Formula & Symmetry & Functional & Remark & Log moment slope with log volume \\
\hline
Al$_3$Mn$_7$Zr$_6$Sb$_2$ & Pm-3m & ML-r2SCAN & - & 1.12 \\
SrCoCuP2 & I-4m2 & ML-r2SCAN & - & 0.75 \\
ZrCuKF$_7$ & Cmcm & ML-r2SCAN & - & 0.02 \\
InCu$_2$Sc$_8$ & C2/m & ML-r2SCAN & - & 1.26 \\
NiRhVTa & P-4m2 & ML-r2SCAN & - & 4.01 \\
Rh$_4$FeMn$_5$ & P4/mmm & ML-r2SCAN & - & 0.50 \\
Fe$_4$MgPr$_2$Ge$_6$ & Cm & ML-r2SCAN & 4f moments left out & 1.08 \\
VMn6P4 & P-6m2 & ML-r2SCAN & - & 1.64 \\
GeRu$_7$O$_{16}$ & Immm & ML-r2SCAN & - & 1.45 \\
SnCoF$_7$ & Pnna & ML-r2SCAN+U & - & -0.01 \\
SnFeBa & P4/nmm & ML-r2SCAN & - & 0.27 \\
FeNb$_3$As$_3$P$_3$O$_{24}$ & Pbca & ML-r2SCAN+U & - & -0.03 \\
GaMnSb$_2$ & P-4m2 & ML-r2SCAN & - & 0.56 \\
MnCoZnGa & R3m & ML-r2SCAN & - & 0.80 \\
Ta2H8Mn3O10S2 & P21/c & ML-r2SCAN+rVV10 & - & 0.07 \\